Estimates, from a fitted model

# ML-estimated volume per atom [Å³]; ML-estimated isotropic shear modulus [GPa]
NdH4C6I2O7: 15.3 9
B2Cl10KLa5: 28 14
Fe5P3O: 11.2 100
Eu9Sb5O5: 25 27
KAsO2F2: 15.8 13
RbNbAg2Se4: 29 9
TiSbH7C6Br4: 16.6 5.5
SbCNO2F2: 15.0 10
As0.9Sb0.1: 23 29
KMgBAs2O8: 13.3 33
Ca3Fe2H6SF8O8: 10.9 25
HoAlSi: 19.3 62
Sr0.3Ba1.7PrReO6: 15.3 54
FeSiAg22P3S22: 21 12
AsCSeF11: 14.8 5.7
Rb2CdSnTe4: 36 9
MnGe2Rh: 14.5 64
KPrV4O12: 14.9 24
V2CrHO7: 12.2 37
Ce3RhBr3: 30 17
CdH12C16S1.6O0.4N10: 11.6 5.6
KAsH6C3O7: 11.1 9
P213 Na3GaP3NO9: 12.4 30
RbFeTe2: 34 9
Pm-3m Tm0.75Dy0.25Zn: 22 36
I4/m NaRu4O8: 10.8 60
Zr2BiO10: 14.9 35
K2O2P: 19.3 16
Sr8Al7: 32 18
Si7H5Br6OLa: 23 8
AgGaAs2Se6: 25 15
CaMgH4: 11.2 34